Learned estimates of DFT results for materials that may not exist (not calculations):

At the ML-r2SCAN+rVV10 level, Cs$_{2}$GeSe$_{4}$ (Pnma) (temperature: 300) shows an average lattice thermal conductivity κ$_{L}$ at room temperature without isotope scattering (Boltzmann transport equation, r2SCAN) of 0.43 W/(m K). According to ML-r2SCAN, InSnS$_{2}$ (P$\bar{1}$) has a high-frequency dielectric constant of 10.0. At the ML-r2SCAN+rVV10 with HSE06 band edges level, antisite magnesium on the cadmium sublattice in ordered Mg$_{0.5}$Cd$_{0.5}$Se (I$\bar{4}$2d) (in the growth that favours it most) (remark: further charges may be stable) shows a formation energy ΔE$_{f}$ with the Fermi level at the center of the bandgap of 0.01 eV. According to ML-r2SCAN+rVV10, amorphous In50Se50 (remark: a learned potential made the glass) has a density (d) of 5.36 g/cm³. According to ML-r2SCAN, Ca$_{2}$Nb$_{3}$InIrPt$_{2}$ (C2/c) (remark: without LO-TO splitting) has a maximum zone-center phonon frequency (no LO-TO splitting) of 265 cm⁻¹. According to ML-r2SCAN, ordered Ti$_{3}$MnB$_{6}$Mo$_{1.5}$W$_{0.5}$ (Pnma) has a predicted energy band gap of 0.00 eV. According to ML-r2SCAN+rVV10, Y$_{11}$Ga$_{5}$TeS$_{23}$ (P2$_{1}$) has an average lattice thermal conductivity κ$_{L}$ at room temperature without isotope scattering (Boltzmann transport equation, r2SCAN) of 0.99 W/(m K). At the ML-HSE06 level, GdUO$_{4}$ (P2$_{1}$/c) shows a high-frequency dielectric constant of 4.48. At the ML-r2SCAN+rVV10 level, NaBe$_{8}$V$_{3}$O$_{6}$ (C2/c) shows a shear modulus of 115 GPa. At the ML-r2SCAN level, amorphous SiO2/HfO2 with an oxide layer of 75% Rb and 25% Na (remark: a learned potential made the glass; this method failed a lab check; the HfO2 is largely crystalline) shows a V$_{th}$ shift of -2.124 V. At the ML-r2SCAN+rVV10 with HSE06 band edges level, Dy$_{2}$O$_{3}$(110) covered by MgCu$_{2}$(100) (remark: this method failed a lab check; 4f levels left out) shows a Φ$_{Bn}$ of 1.48 eV. At the ML-r2SCAN+rVV10 level, Cs$_{3}$Rb$_{2}$NaI$_{6}$ (P2/c) shows a formation enthalpy of -1.68 eV/atom. According to ML-HSE06, RbNdAl$_{2}$Br$_{8}$ (R$\bar{3}$) (remark: 4f levels left out) has a predicted energy band gap of 3.51 eV. At the ML-r2SCAN+rVV10 with HSE06 band edges level, BaO-ended BaTiO$_{3}$(001) (cubic perovskite structure) covered by Nb(110) shows a Φ$_{Bn}$ of -0.06 eV. According to ML-r2SCAN+rVV10, ML PdSe$_{2}$ on a VS$_{2}$ electrode has a rigid work of separation of 0.30 J/m2. According to ML-r2SCAN with HSE06 band edges, a NbNi$_{3}$/ZnO(000$\bar{1}$) Schottky contact (remark: this method failed a lab check) has a Φ$_{Bn}$ of 0.23 eV.